Rough figures, taken from calculations and perturbed at random.

What does approximate DFT (r2SCAN) give for the energy relative to the main interface site (in place of Ge, in the first atomic layer of Si0.5Ge0.5) of Si0.5Ge0.5 on (110) Si with Tl substitution for either Ge or Si at the interface (1.19×10¹⁴ per cm²) (remark: the alloy is an ordered stand-in)? about 0.04 eV.
For a system consisting of a Mg substitutional on Al next to a H interstitial in α-Al2O3, the approximate hybrid DFT (HSE06) binding energy (positive if they attract) (between neutral defects) is about 5.8 eV.
With exchange and correlation described by approximate DFT (r2SCAN), the migration barrier (within the (0 0 1) plane) for Si migration by the vacancy mechanism in Al2O3 (R-3c, corundum, on Al's site, paired with a vacancy of Al, charge -2) is about 2.11 eV.
The approximate DFT (r2SCAN) functional places the free energy of segregation to grain boundaries for Na in hcp Co at 600 K at -0.9 eV.
Applied to a La substitutional on Zr next to a N substitutional on O in ZrSiO4 (I4_1/amd, no. 141), approximate DFT (r2SCAN) gives the lowest energy found relative to the nearest pair (charge -2, 4.91 Å apart) as -0.39 eV.
Approximate DFT (r2SCAN) | the Al0.25Ga0.75As/GaAs(001) heterojunction with an interfacial Cl interstitial (1.56×10¹⁴ per cm²) | energy relative to the main interface site (as an interstitial, in the interior of Al0.25Ga0.75As) | 0.02 eV
The approximate DFT (r2SCAN) value of the segregation energy (from the interior of Si) for Cu_i at the Si0.75Ge0.25/Si(001) heterointerface (0.84×10¹⁴ per cm²) (remark: the alloy is an ordered stand-in) is about 0.0 eV.
Here the electron barrier from the lower sheet into the upper for a WSi2N4/SbI3 heterobilayer is given by approximate r²SCAN+rVV10 with HSE06 band edges as 1.2 eV.
Result for crystalline AgZr on top of a-HfO2 (remark: a learned potential made the glass), approximate DFT (r2SCAN) level, unrelaxed work of separation: 3.71 J/m².
As for BiOI on MoSi2N4, the electron barrier from the lower sheet into the upper with approximate r²SCAN+rVV10 with HSE06 band edges comes out at about -1.24 eV.
In this work, the electron barrier from the lower sheet into the upper for a MoO3/WSi2N4 heterobilayer (remark: unreliable, as it has next to no gap) at the approximate r²SCAN+rVV10 with HSE06 band edges level is about -1.7 eV.
The approximate DFT (r2SCAN) prediction for the binding energy (positive if they attract) (Sc_Hf(0) + Sr_Hf(+1) → Sc_Hf–Sr_Hf(+1)) of a Sc substitutional on Hf next to a Sr substitutional on Hf in ZrHfO4 (Pc, no. 7, an ordered alloy) (remark: the host may rearrange around Sc_Hf–Sr_Hf(+1); the host may rearrange around Sr_Hf(+1)) is 0.60 eV.
If approximate DFT (r2SCAN) is used for substitutional Mg on the Al, Ga or In site at the In0.5Al0.5As/In0.5Ga0.5As(001) heterointerface (0.72×10¹⁴ per cm²), the resulting segregation energy (from the interior of In0.5Ga0.5As) is 0.0 eV.
